Estimated by a model fitted to DFT

Compound & Symmetry & Case & Functional & Result \\
\hline
wurtzite AlN & P63mc & As_N-Ti_Al pair & ML-predicted HSE06 & energy released by the reaction As_N(0) + Ti_Al(0) → As_N–Ti_Al(0) 0.49 eV \\
β-Ga2O3 & - & Ni_i defect in the first coordination shell of a single Hf atom replacing Ga & estimated HSE06 & binding energy for Hf_Ga(+1) + Ni_i(+1) → Hf_Ga–Ni_i(+2) -0.53 eV \\
wurtzite GaN & P63mc & Nb_Ga-N_i pair & ML-estimated HSE06 & binding energy with pair and constituents neutral 2.04 eV \\
4H-SiC & No. 186 & Sc incorporated on the Si sublattice paired with the vanadium interstitial & ML-predicted HSE06 & complex binding energy (Sc$_\text{Si}$ (q = -1) + vanadium$_\text{i}$ (q = +3) → (Sc$_\text{Si}$–vanadium$_\text{i}$) (q = +2), positive = bound) 2.07 eV \\